ML estimates (not simulated directly).

ML-r2SCAN predicts that W2SeSO8 in Pmc21 has an optical dielectric constant calculated with r2SCAN of 4.5. ML-HSE06 predicts that ZnIn$_2$TiO$_6$ in R3, no. 146 has a clamped-ion dielectric permittivity ε(∞) of 4.5. ML-PBEsol predicts that Bi$_2$CuVO$_7$ in R3, no. 146 has a clamped-ion dielectric permittivity ε(∞) of 16. ML-r2SCANh gives Cd$_2$BeTe$_3$ in P2$_1$, no. 4 a clamped-ion dielectric permittivity ε(∞) of 7.0. ML-r2SCAN gives Sr4Bi2O9 in P-3c1 a clamped-ion dielectric permittivity ε(∞) of 4.0. ML-HSE06 gives Tl6SF4 in P4/mnc a clamped-ion dielectric permittivity ε(∞) of 5.9. ML-HSEsol gives RhSiTe in P21/c a clamped-ion dielectric permittivity ε(∞) of 18. ML-r2SCAN+U and HSE06 predicts that V$_2$OCl$_4$ in P-1, no. 2 has a clamped-ion dielectric permittivity ε(∞) of 3.8.